Estimates, from a fitted model

Panel (b): K0.8Cu0.2N8, room-temperature ML-estimated volume per atom 14.60 Å³/atom.
Panel (b): Li3SnC, room-temperature ML-estimated volume per atom 14.35 Å³/atom.
Panel (b): Na5H3O2F2, room-temperature ML-estimated volume per atom 12.04 Å³/atom.
Panel (b): MnAs3H4Cl6N, room-temperature ML-estimated volume per atom 20.2 Å³/atom.